Machine-learning estimates for known or invented materials.

[ML-DFT-r2SCAN] CdZn3Se4 (P-43m): mean electron effective mass = 0.12 m_e
[ML-r2SCAN+U] ordered CoPbI₀.₈Br₁.₂O₆ (Pna2₁, No. 33): mean electron effective mass = 3 m_e
[ML-DFT-r2SCAN] BaScCoGeO₆ (Cc, No. 9): mean electron effective mass = 19 m_e
[ML-DFT-r2SCAN] Ca₇Sn(BO₃)₆ (C222₁, No. 20): mean electron effective mass = 0.7 m_e
[ML-DFT-r2SCAN] SnW₂O₈ (Pnma, No. 62): mean electron effective mass = 1.3 m_e
[ML-r2SCAN+rVV10] Ba₄PtSe₃ (C2/m, No. 12): mean electron effective mass = 0.8 m_e
[ML-r2SCAN+U] Ba₄MnRuO₈ (Cmmm, No. 65): mean electron effective mass = 3 m_e
[ML-DFT-r2SCAN] SmErO3 (Pnma): mean electron effective mass = 1.4 m_e